Task: estimate the ML-r2SCAN+rVV10 result for K3OI(100) grown on NaInS2(10-14) (remark: this method failed a lab check).
Answer: work of separation per unit area 1.0 J m-2

Q: What does ML-r2SCAN+rVV10 give for Au(100) grown on SrCaSi(001) (remark: this method failed a lab check)?
A: The work of separation per unit area is 2.2 J m-2.